Calculated results with some random noise added

formula; space group; system; theory; remark; result
α-quartz SiO2; P3221; P on Si's site next to Sn on Si's site; approximate HSE06; -; binding energy (positive if they attract) (P_Si(+1) + Sn_Si(0) → P_Si–Sn_Si(+1)) 0 eV
gallium nitride (GaN); -; nearest-neighbor As_{N}–V_{N} pair; approximate HSE06; -; binding energy (positive if they attract) (Fermi level at the valence band's top) -0.05 eV
corundum (alumina); -; nearest-neighbor Hf_{Al}–Mg_{Al} pair; approximate HSE06; -; transition level above valence band (+1/0) -0.03 eV
zinc blende boron nitride; -; molybdenum interstitial migration, 2+ charge state; approximate r2SCAN; -; migration barrier (in all three dimensions) 2.2 eV
baddeleyite (zirconia); -; nearest-neighbor C_{O}–F_{i} pair; approximate HSE06; "C_O–F_i(-1) can rearrange into a lower defect; the host may rearrange around C_O–F_i(-1); C_O–F_i can rearrange into a lower defect"; transition level above valence band (-1/-3) 3.88 eV
IGZO (InGaZnO4); No. 10; nearest-neighbor V_{In}–V_{O} pair, ordered arrangement of the alloy atoms; approximate HSE06; "the host may rearrange around v_In–v_O(+2); a lower state of v_In–v_O(+2) may be missing; the host may rearrange around v_In(0)"; binding energy (positive if they attract) (v_In(0) + v_O(+2) → v_In–v_O(+2)) 1.19 eV
gallium arsenide (GaAs); -; nearest-neighbor Be_{Ga}–Ga_{As} pair; approximate HSE06; -; binding energy (positive if they attract) (Fermi level at the valence band's top) 0.6 eV
magnesium oxide (MgO); -; nearest-neighbor Li_{Mg}–Li_{Mg} pair; approximate HSE06; -; binding energy (positive if they attract) (Li_Mg(0) + Li_Mg(0) → Li_Mg–Li_Mg(0)) 0.02 eV
monoclinic HfO2; P21/c; Zr on Hf's site next to a vacancy of Hf; approximate HSE06; "Zr_Hf–v_Hf(-4) may not be converged; v_Hf(-4) may not be converged"; binding energy (positive if they attract) (Fermi level at the conduction band's bottom) -0.07 eV
ordered Hf0.5Zr0.5O2; No. 7; nearest-neighbor F_{O}–V_{Hf} pair, ordered arrangement of the alloy atoms; approximate HSE06; "F_O–v_Hf(+1) can rearrange into a lower defect; the host may rearrange around F_O–v_Hf(+1); F_O–v_Hf can rearrange into a lower defect; v_Hf(0) can rearrange into a lower defect; the host may rearrange around v_Hf(0); v_Hf can rearrange into a lower defect"; binding energy (positive if they attract) (Fermi level at the host's own trapped hole's level) 0.9 eV
molybdenite (molybdenum disulfide); No. 194; nearest-neighbor F_{S}–H_{i} pair; approximate HSE06; -; binding energy (positive if they attract) (F_S(+1) + H_i(+1) → F_S–H_i(+2)) -0.22 eV
cubic Sc2O3; Ia-3; vacancy of O next to interstitial H; approximate HSE06; -; binding energy (positive if they attract) (v_O(0) + H_i(-1) → v_O–H_i(-1)) 0.43 eV
4H-silicon carbide; -; nearest-neighbor Si_{C}–H_{i} pair; approximate HSE06; -; binding energy (positive if they attract) (between neutral defects) 1.6 eV
germanium (Ge); -; nearest-neighbor Al_{Ge}–Si_{Ge} pair; approximate HSE06; -; binding energy (positive if they attract) (between neutral defects) -0.25 eV
alpha-calcium fluoride; -; nearest-neighbor La_{Ca}–V_{Ca} pair; approximate HSE06; "the host may rearrange around La_Ca–v_Ca(+2); a lower state of La_Ca–v_Ca(+2) may be missing; the host may rearrange around La_Ca–v_Ca(+1)"; transition level above valence band (+2/+1) 0.93 eV
aluminum nitride (AlN); -; nearest-neighbor Be_{Al}–S_{N} pair; approximate HSE06; -; binding energy (positive if they attract) (Be_Al(-1) + S_N(+1) → Be_Al–S_N(0)) 1.73 eV
bixbyite indium oxide; No. 206; nearest-neighbor Si_{In}–Si_{In} pair; approximate HSE06; -; binding energy (positive if they attract) (Fermi level at mid-gap) 0.6 eV
zircon-type hafnium silicate; -; carbon interstitial migration, 4+ charge state; approximate HSE06; -; migration barrier (along [0 0 1]) 1.71 eV
gallium phosphide (GaP); -; nitrogen interstitial migration, 1- charge state; approximate r2SCAN; -; migration barrier (in all three dimensions) 1.56 eV
tetragonal strontium titanate; -; nearest-neighbor Mg_{Ti}–Sc_{Ti} pair; approximate HSE06; "sensitive to the host's soft mode; the perfect host can distort, which the reference lacks; Mg_Ti–Sc_Ti(0) has rearranged away from the named sites; the host may rearrange around Mg_Ti–Sc_Ti(0); Mg_Ti–Sc_Ti(-1) has rearranged away from the named sites; the host may rearrange around Mg_Ti–Sc_Ti(-1)"; transition level above valence band (0/-1) 0.33 eV
zinc blende boron arsenide; -; beryllium interstitial migration, 2+ charge state; approximate r2SCAN; -; migration barrier (in all three dimensions) 1.31 eV
C; Fd-3m; As on C's site next to As on C's site; approximate HSE06; "As_C–As_C(-1) has rearranged away from the named sites; the host may rearrange around As_C–As_C(-1); As_C–As_C(-1) may not be converged"; binding energy (positive if they attract) (As_C(0) + As_C(0) + e⁻ → As_C–As_C(-1)) 2.43 eV
zinc blende Si0.5Ge0.5; -; nearest-neighbor As_{Si}–F_{i} pair, ordered arrangement of the alloy atoms; approximate HSE06; F_i can rearrange into a lower defect; binding energy (positive if they attract) (between neutral defects) 1.86 eV
silicon (Si); -; nearest-neighbor Ga_{Si}–Fe_{i} pair; approximate HSE06; -; binding energy (positive if they attract) (Fermi level at the conduction band's bottom) 0.05 eV